Estimates, from a fitted model

Table. ML-estimated band gap energy [eV].
H4PbO4, 3.21
C0.93Pt0.07, 2.12
AgInGe2S2O4, 2.73
Na0.35K0.65Ag2PS4, 2.90
RbNdGeS4, 3.21
Cs3K3Hg2As4Se11, 1.91
MgC2(SN)2, 4.72
Y(CuS)3, 1.67
P2Cr2CaO9, 2.87
LiAlGeSe4, 2.58
Ni2Se3O8, 4.09
Zn2YNbO6, 3.68
BaGaAlTe4, 1.65
Ce5B2Cl9, 1.85
Ca2In0.03Fe0.97ClO3, 2.19
NaSeSI, 2.03